Estimates, from a fitted model

compound | ML-estimated thermal conductivity [W/(m K)]
CdGeAs1.95N0.05, 3.75
MgSe3, 1.57
Hf3Pt3Sb4, 2.43
Zr0.8Ti0.2CoSb, 11.6
Nb21Se8, 12.2
Rb5NaO3, 1.07
Y2SeO2, 8.2
Ta3SmS2, 5.5